Surrogate-model predictions

{"formula": "P-3m1 SrZn2As2(0001) on P-3m1 CaCd2P2(0001)", "xc": "surrogate r2SCAN+rVV10", "work of separation [J/m²]": 1.34}
{"formula": "Nb(110) on top of TiO2-terminated SrTiO3(001)", "xc": "surrogate r2SCAN+rVV10", "remark": "this method failed a lab check: a work of adhesion's change between two substrates", "work of separation [J/m²]": 2.76}
{"formula": "rhombohedral Ti2O3(0001)/cubic RuAl(100) interface", "xc": "surrogate r2SCAN+rVV10", "work of separation [J/m²]": 3.58}
{"formula": "Pnma PtSi(011) on P63/mmc Tl(10-10)", "xc": "surrogate r2SCAN+rVV10", "work of separation [J/m²]": 1.49}
{"formula": "rutile IrO2(100)/orthorhombic BaSiN2(010) interface", "xc": "surrogate r2SCAN+rVV10", "remark": "this method failed a lab check: work of separation", "work of separation [J/m²]": 1.36}
{"formula": "rhombohedral Ni3C(01-12)/cubic PrB6(111) interface", "xc": "surrogate r2SCAN+rVV10", "work of separation [J/m²]": 3.15}
{"formula": "B2 HoMg(110)/hexagonal SrAg5(11-21) interface", "xc": "surrogate r2SCAN+rVV10", "work of separation [J/m²]": 2.01}
{"formula": "cubic YZn(110)/orthorhombic Nb2B3(010) interface", "xc": "surrogate r2SCAN+rVV10", "work of separation [J/m²]": 3.15}